# Values estimated by a neural network for real and hypothetical materials

Compound & Functional & Remark & Elastic modulus [GPa] \\
\hline
melt-quenched amorphous GeSiSbSe (atomic ratio Ge:Si:Sb:Se = 6:21:13:60) & ML-r2SCAN+rVV10 & a learned potential made the glass & 15.7 \\
a-FeSrIn (atomic ratio Fe:Sr:In = 64:24:12) & ML-r²SCAN & a learned potential made the glass; the modulus is about 15% above a fully relaxed glass's & 48.0 \\